Predictions of a model fitted to DFT for known or invented materials.

ML-hybrid DFT (HSE06) predicts that the (100) surface of Ca2CoMoO6 in P21/c (from the bulk band edges) has an ionization energy of 6.60 eV.
ML-hybrid DFT (HSE06) gives a (100)-oriented surface of SrNdAgS3 (strontium neodymium silver sulfide) in Pnma (from the bulk band edges) (remark: 4f levels left out) an ionization energy of 5.90 eV.